ML estimates for known or invented materials (not calculations).

Calculations on ordered NaAlSe1.5S0.5 (space group C2, No. 5) with ML-r²SCAN yield an electronic permittivity of 4.09.
With ML-HSE, we obtain for Ca8Sr3BaO12 (space group P21/c, No. 14) an electronic permittivity of 3.38.